* MgCdCa2S4 in I-42m: ML-r²SCAN+rVV10 and r²SCAN hole polaron mass 2.16 m_e
* Tm2Cr2In in P4/mbm, tetragonal: ML-r²SCAN resistivity times mean free path along worst axis 41.4 ×10⁻¹⁶ Ω m²
* SnUTe4 in P2/m, monoclinic: ML-r²SCAN+rVV10 volume 34.6 Å³/atom
* LiPuSe2 in I-42d, tetragonal, Pu_i, Δμ at the growth limit of lowest defect ΔH_f: ML-r²SCAN with HSE06 band edges (remark: further charges may be stable) formation energy with Fermi level at valence band top (charge +1) 1.35 eV